Surrogate-model predictions

Task: estimate the ML-hybrid DFT (HSE06) result for Li on Ge's site next to Zr on Ge's site in α-quartz GeO2 (P3121).
Answer: binding energy (positive if they attract) (Li_Ge(-1) + Zr_Ge(0) → Li_Ge–Zr_Ge(-1)) 1.1 eV